These calculated values have been blurred a little, so none is exact

formula, space group, system, functional, fixed-charge binding energy (q = 0) [eV]
monoclinic HfO2, P21/c, Ca on the Hf site next to W in place of one Hf atom, approximate HSE06, 0.99